Machine-learning estimates, not calculations

Calculations on P6_3/mmc Ti (0001)/P6_3mc InN (10-10) with estimated r²SCAN+rVV10 (remark: this method failed a lab check: work of separation) yield a work of separation of 4.1 J/m².